Rough figures, taken from calculations and perturbed at random.

In the case of Al vacancy in zinc-blende AlAs (F-43m) (remark: v_Al can rearrange into a lower defect), the trap depth E_c − E_t (2-/3-) from approximate HSE06 is about 0.7 eV.
The predicted binding energy E_b (neutral pair from neutral constituents, isolated defects minus complex) for the Si_Ga–Cd_Ga complex in zinc-blende GaP (F-43m), using approximate HSE06, is about 2.61 eV.
Evaluating the binding energy E_b (neutral pair from neutral constituents, isolated defects minus complex) for the C_i–Pt_Si complex in c-Si (remark: Pt_Si–C_i(0) can rearrange into a lower defect; the host may rearrange around Pt_Si–C_i(0); Pt_Si–C_i can rearrange into a lower defect) with approximate HSE06 gives 0.8 eV.
Question: For S on C's site next to Sc on Si's site in 4H-SiC (P63mc), what is the binding energy E_b (neutral pair from neutral constituents, isolated defects minus complex) in approximate HSE06? Answer: 3.36 eV.
The approximate r2SCAN+rVV10 with HSE06 band edges result for the barrier height for electrons going from InSb to AgBr of the AgBr(100)/InSb(100) interface is about 0.34 eV.
For reference, the approximate r²SCAN trap level E_t − E_v (3-/5-) for the H_i–Ta_Hf complex in ordered Hf0.5Zr0.5O2 (Pc, modeled as an ordered alloy) (remark: some electrons of Ta_Hf–H_i(-3) may be the host's own; some electrons of Ta_Hf–H_i(-5) may be the host's own; Ta_Hf–H_i(-5) may not be converged) is about 4.76 eV.
The approximate HSE06 value of the binding energy E_b (neutral pair from neutral constituents, isolated defects minus complex) for the Vac_Zn–Al_Zn complex in zinc-blende ZnS (F-43m) is 3.07 eV.
According to approximate HSE06 + spin-orbit coupling, the barrier height for holes going from Al0.125Ga0.875As0.75P0.25 to GaAs for the junction between Al0.125Ga0.875As0.75P0.25 and GaAs, strained to GaAs (001) equals about -0.12 eV.
The approximate r²SCAN number for the upper limit of the migration energy for three-dimensional diffusion of interstitial Ge (Ge_i) diffusion in wurtzite GaN (doubly positive) is about 1.7 eV.
Approximate r²SCAN bulk-to-interface segregation energy ΔE_seg (InP bulk reference) for N in place of As or P at the interface of In0.5Al0.5As on InP(001) (1.43×10¹⁴ per cm²): about -0.3 eV.
Here the barrier height for holes going from Na2Te to Li2Se for Fm-3m Na2Te(111) on Fm-3m Li2Se(111) is given by approximate r2SCAN+rVV10 with HSE06 band edges as about 0.52 eV.
The approximate HSE06 + spin-orbit coupling functional places the barrier height for holes going from Si0.21875Ge0.78125 to Ge for the junction between SiGe (Ge fraction 0.78125) and Ge, strained to Ge (110) at about -0.3 eV.
